Estimates for ideal, clean interfaces

compound & theory & work of separation [J/m²] \\
\hline
NbSe3(10-1) (P21/m) with a TaRu(101) (P4/mmm) overlayer & ML-estimated r2SCAN+rVV10 & 1.9 \\